Estimated by a model fitted to DFT

## Si (Fd-3m), -1 state of diffusing Cl interstitials, diamond-cubic
estimated r2SCAN results
migration energy: 1.29 eV